Crystal; Space group; System; Theory; Remark; Result
Cs2TeCl6(100)/LaGaO3(001) interface; -; -; ML-r2SCAN+rVV10 with HSE06 band edges; -; ΔEv (Cs2TeCl6 relative to LaGaO3) 0.27 eV
GeSr; P2_1/c, monoclinic; -; ML-r²SCAN; -; predicted band gap 0.00 eV
HfSe3; P2_1/m, monoclinic; F on the Se site (F_Se), growth conditions giving the lowest defect formation energy; ML-r2SCAN+rVV10 with HSE06 band edges; further charges may be stable; formation energy for EF in the middle of the band gap 1.38 eV
amorphous Ba68Al17Ti15 oxide; -; -; ML-r2SCAN+rVV10; a learned potential made the glass; per-atom formation energy -3.17 eV per atom
Zr3SiO; Cmcm; Si and Zr on each other's sites, charge: 0; ML-r²SCAN; -; close anti-site pair energy 5.30 eV
amorphous B41Ta29La20Lu10 oxide; -; -; ML-r2SCAN with HSE06's shift; "a learned potential made the glass; this method failed a lab check"; predicted optical gap E_opt from Tauc extrapolation 5.19 eV
AuFeGaTi; F-43m, cubic; -; ML-r²SCAN; -; formation enthalpy -0.25 eV per atom
NaTaO3(120) (orthorhombic perovskite type)–Al(001) interface; -; -; ML-r2SCAN+rVV10 with HSE06 band edges; -; Ec − EF at the interface -0.17 eV
Sb42As37Se11Ga10 glass; -; -; an ML model of a learned potential; -; dens. 5.51 g/cm³
Al2O3–GeO2–Y2O3 glass (31.9 mol% Al2O3, 55.1 mol% GeO2, 13 mol% Y2O3); -; -; ML-HSE; a learned potential made the glass; predicted bandgap energy with band tails included 4.96 eV
(0001)-oriented Cd2O8Sn3 surface; P-31c, trigonal; from the bulk band edges; ML-HSE; -; ionization potential (IP) 7.59 eV
3C-Ag; -; vanadium dissolved at low concentration; ML-r²SCAN; -; solution energy referenced to the solute's elemental chemical potential 1.01 eV
Bi2Tl4S9; P21/m; neutral Tl vacancy, Tl-rich; ML-r2SCAN+rVV10; -; E_f 1.55 eV
BaTiO3/LaGaxSc1−xO3 (x = 0.5) heterojunction on a (001) AgTaO3 substrate; -; -; an ML model of a dielectric-dependent hybrid with spin–orbit coupling; this method failed a lab check; ΔEv (BaTiO3 relative to LaGa0.5Sc0.5O3) 0.31 eV
ScCoB4; Pbam; (010) surface; ML-r²SCAN; -; E_ads of NH3 (r2SCAN) -1.47 eV
amorphous Ti49Sc42Pb9 oxide; -; -; ML-r2SCAN with HSE06's shift; "a learned potential made the glass; this method failed a lab check"; predicted optical gap E_opt from Tauc extrapolation 4.00 eV
NiTa4C4; I4/m; neutral C vacancy, C-rich; ML-r²SCAN; -; E_f 1.24 eV
Cd(0001) on SiO2(101) (α-cristobalite structure); -; -; ML-r2SCAN+rVV10 with HSE06 band edges; -; Ec − EF at the interface 3.33 eV
K2HgSnTeSe3; Cm; (010) surface; ML-r2SCAN+rVV10; -; E_surf 0.38 J/m^2
Al43Te31S26 glass; -; -; ML-r²SCAN; a learned potential made the glass; low-frequency dielectric constant 11.2
C6H8N2O2; P2_1/c, monoclinic; -; ML-PBEsol+U; without LO-TO splitting; ω_max(Γ) 3265 cm^-1
MgS4Zn3; I-42m, tetragonal; -; ML-r²SCAN; -; orientation-averaged linear expansion coefficient α(300 K) 6.7 ×10⁻⁶ K⁻¹
C16Hf7N32Sn; C2, monoclinic; -; ML-r²SCAN; without LO-TO splitting; ω_max(Γ) 2529 cm^-1
Na2Ca2US6; C2/m; S vacancy; ML-DD-RSH-CAM; further charges may be stable; ε(0/+1) − Ev 2.62 eV